All values below are estimates from a machine-learned model of what the named method would give, not calculations or measurements. Some random noise has been added.

At the ML-predicted r2SCAN+rVV10 level, the separation energy per unit area (after relaxation, impurity kept on the side that minimizes the energy) for the Ta(110)/bixbyite-type In2O3(110) interface after the addition of 1/3 ML of C (remark: this method failed a lab check: a work of adhesion's change between two substrates) is 3.2 J/m².
The ML-predicted r2SCAN+rVV10 result for the separation energy per unit area (after relaxation, impurity kept on the side that minimizes the energy) of the interface between In(101) and δ-MoN-type MoN(0001) containing S at 10.6 atoms per nm² (remark: this method has passed no lab check, and failed one on pairs that react) is 1.5 J/m2.
For the RhSi/SiGe(001) interface with N substituting for Si (remark: an idealized interface), the ML-predicted r2SCAN segregation energy is about -4.2 eV.
In this work, the defect binding energy (pair and separate parts all uncharged, positive means bound) for the Ca-on-Te substitution as a nearest neighbour of one Ti atom adsorbed on the sheet in monolayer MoTe2 at the ML-predicted HSE06 level is about 0.64 eV.
The ML-predicted HSE06 data give the neutral binding energy (referenced to the two isolated neutral defects, positive if pairing is favoured) for the Mn-on-La substitution and Na occupying one Al site in adjacent positions in the LaAlO3 lattice as 1.1 eV.
For reference, the ML-predicted r2SCAN interface segregation energy (lowest-energy interface site minus semiconductor bulk site) for Ag at an interstitial site at the interface of Ti5Ge3 (Mn5Si3 type) on SiGe(110) (remark: an idealized interface) is about -1.4 eV.
